These calculated values have been blurred a little, so none is exact

1. alpha-quartz SiO2, carbon atom occupying an oxygen site next to carbon substituting for silicon: approximate HSE06 distance of the +1/0 level below the conduction band 4.73 eV
2. α-Al2O3 (space group R-3c), Ge on the Al sublattice immediately neighbouring C at a site normally held by O: approximate HSE06 ε(0/-1) referenced to the valence band edge 4.44 eV
3. monoclinic HfO2, nearest-neighbor pair of interstitial hydrogen and titanium in place of one hafnium atom: approximate HSE06 transition level above valence band (0/-2) 4.07 eV
4. ZrO2, Mo(i) in charge state +2, monoclinic, unpaired electrons: 2: approximate HSE06 (remark: In HSE06 the form with 0 unpaired electrons is 0.13 eV lower, and its own barrier is 3.35 eV) diffusion barrier (along [1 0 1]) 2.35 eV